formula  symmetry  case  method  result
HfNb₂VB₄Mo₂  P4₂/mnm  (201) face  ML-RPBE  RPBE-calculated adsorption energy E_ads for CO -1.88 eV
TaPd₆In  P4/mmm  (112) face  ML-RPBE  RPBE-calculated adsorption energy E_ads for OH -0.84 eV
Y₃Rh₄Zn  R3̄m  (101̄1) face  an ML model of the study of adsorption in HSE06 (starting from r2SCAN's structures)  adsorption energy E_ads of O at the HSE06 level -1.29 eV
NbTiZnAs₅  I4/mmm  (118) face  an ML model of the study of adsorption in HSE06+D4 (starting from r2SCAN's structures)  CO adsorption energy (HSE06+D4) -1.23 eV
Mg3Rh3Ga  I4mm  (112) surface  ML-RPBE  RPBE adsorption energy of S -1.92 eV
UTiTa₂N₄  R3m  (011̄8) face  ML-RPBE  RPBE adsorption energy of S -2.29 eV
Bi₂Ti₂O₇  I4̄2d  (111) face  an ML model of the study of adsorption in HSE06+D4 (starting from r2SCAN's structures)  HSE06+D4 adsorption energy of hydrogen -0.09 eV
Si₂C  P4₃2₁2  (102) face  ML-DFT (r2SCAN)  Ead of H using r²SCAN -0.95 eV
Fe2Cu  Cmcm  (010) surface  ML-BEEF-vdW, on RPBE's structures  CO adsorption energy (BEEF-vdW) -1.18 eV
HfGa₁₅Zn₄  P4/mmm  (115) face  ML-DFT (r2SCAN)  NH₃ adsorption energy (r2SCAN) -0.96 eV
MgCu₃P₂  C2/m  (201) face  ML-RPBE  RPBE-calculated adsorption energy E_ads for OOH 2.85 eV
Cu3Si2PdSe2S4  Imm2  (051) surface  an ML model of the study of adsorption in HSE06 (starting from r2SCAN+rVV10's structures)  HSE06 adsorption energy of CO -0.80 eV
Y4As3  R-3m  (01-12) surface  ML-RPBE  RPBE adsorption energy of N -2.04 eV
Fe₅Si₂P  I4/mcm  (001) face  ML-DFT (r2SCAN)  Ead of O using r²SCAN -0.53 eV
Cu₃Ir₄S₁₂  Im3̄  (310) face  ML-RPBE  RPBE-calculated adsorption energy E_ads for OH 0.39 eV
BaPtIn  Pnma  (011) face  ML-DFT (r2SCAN)  Ead of H using r²SCAN -0.37 eV
Hf₄Te₅  P6₃/mmc  (0001) face  ML-DFT (r2SCAN)  COOH adsorption energy (r2SCAN) -2.61 eV
LuCuSn  P6₃mc  (101̄0) face  ML-RPBE  RPBE-calculated adsorption energy E_ads for CO -1.48 eV
Zr10FeBi5  I422  (101) surface  ML-DFT (r2SCAN)  OOH adsorption energy (r2SCAN) 1.62 eV
CrSbSe  P2₁3  (210) face  ML-RPBE  RPBE adsorption energy of N 0.84 eV
Nb₆V₃O₁₁  P3̄m1  (011̄3) face  ML-RPBE  RPBE-calculated adsorption energy E_ads for OH -1.56 eV
YCo2GeN  Cmcm  (061) surface  ML-RPBE  RPBE-calculated adsorption energy E_ads for CO -2.00 eV
MnNb₂O₃  P4/mmm  (100) face  ML-RPBE  RPBE adsorption energy of N -1.41 eV
Sr₄GaSi₃  Pmm2  (110) face  ML-RPBE  RPBE adsorption energy of N -0.58 eV